Neural-network predictions.

Calculations on InMg₃Pt (#59) with ML-r2SCAN yield a predicted VBM–CBM gap of 0.00 eV.

With an ML model of the study of a defect (r²SCAN, against HSE06's band edges), we obtain for a Cr-for-Zr substitution (CrZr) in N₂OZr₂ (#12) (remark: further charges may be stable) a defect formation energy (DFE) with E_F at the center of the band gap, under defect-favoring growth conditions of 1.96 eV.

With ML-r2SCAN, we obtain for C₁₈H₁₈O (#4) an effective mass of a hole (m*_h) of 10.0 m₀.

With ML-r²SCAN+rVV10 with HSE06 band edges, we obtain for phosphorene monolayer contacted by ZrN(100) (remark: this method failed a lab check) an n-SBH of 0.12 eV.

With ML-HSE06, we obtain for F₅InPd (#15) an electronic contribution to the dielectric constant of 2.49.

With ML-r2SCAN, we obtain for a neutral C vacancy (VC) in C₄H₂₀N₁₈O₂ (#2) (C-rich chemical potentials) an energy of formation of 0.78 eV.

With ML-r²SCAN+rVV10 with HSE06 band edges, we obtain for interstitial H in SAs2 (Pc) (in the growth that favours it most) (remark: further charges may be stable) a defect formation energy with E_F halfway between the VBM and CBM of 1.37 eV.

With ML-r²SCAN with HSE06 band edges, we obtain for Hg on S's site in Mg2AlSiHgS4 (C2/m) (remark: further charges may be stable) an E(0/-) - E_VBM of 1.48 eV.

Calculations on amorphous La62Zr16In13Ga9 oxide with ML-r²SCAN+rVV10 (remark: a learned potential made the glass) yield a Young's modulus of 89 GPa.

Calculations on the (1 0 0) tetragonal Na₂S₄SnZn surface with ML-r2SCAN yield an E_vac − E_VBM of 6.30 eV.

With ML-r²SCAN+rVV10, we obtain for Hf₀.₆₁Ba₀.₂₂Zr₀.₁₇O₁.₇₈ glass (remark: a learned potential made the glass) a mass density ρ_m of 7.59 g cm⁻³.

With ML-r²SCAN+rVV10, we obtain for a film of MgF₂(100) on ZnSnAs₂(100) (remark: this method failed a lab check) a work of interfacial separation of 0.30 J/m2.

With ML-r²SCAN+rVV10 with HSE06 band edges, we obtain for R-3m Pt3Te4(0001) on F-43m AlP(110) (remark: this method failed a lab check) an n-SBH of 0.89 eV.

Calculations on the SeAs₂ homobilayer with ML-r²SCAN+rVV10 (remark: this method failed a lab check) yield an interlayer separation energy of 0.313 J/m2.

With ML-r2SCAN, we obtain for an Au₃Hf electrode on a-HfO₂, with 2 interfacial O atoms per nm² (remark: a learned potential made the glass; this method failed a lab check) a metal gate effective work function of 4.21 eV.

Calculations on BiRuY₄ (#15) with ML-r2SCAN yield a formation enthalpy of -0.52 eV per atom.

With an ML model of a learned potential, we obtain for amorphous Sb59Sr41 oxide a ρ_mass of 4.49 g cm⁻³.

Calculations on a-SiO₂/(Dy,Gd)O_x/a-HfO₂ (Dy:Gd = 75:25 in the interlayer) with ML-r2SCAN (remark: a learned potential made the glass; this method failed a lab check; the HfO2 is largely crystalline) yield a threshold voltage shift of -0.401 V.

With ML-r²SCAN+rVV10, we obtain for Hg₃Sr₄Te₂ (#115) a formation enthalpy of -1.11 eV per atom.

With ML-r²SCAN+rVV10, we obtain for Ge₀.₄₂Sb₀.₁₇Te₀.₄₁ glass (remark: a learned potential made the glass) a Young's modulus of 31.5 GPa.

Calculations on the (1 1 3) NbPt₅Th₃ surface (#115) with ML-r2SCAN yield a surface energy of 1.45 J/m2.

Calculations on P63/mmc Tb(0001) on R-3m GaGeTe(0001) with ML-r²SCAN+rVV10 with HSE06 band edges (remark: this method failed a lab check; 4f levels left out) yield an n-SBH of 0.59 eV.

With ML-r2SCAN, we obtain for the (112) surface of MgScInS4 (Imma) (from the bulk band edges) an E_vac − E_VBM of 6.39 eV.

With ML-r²SCAN+rVV10 with HSE06 band edges, we obtain for ZrSe₂ monolayer contacted by Fe(110) (remark: this method failed a lab check) an n-SBH of 0.31 eV.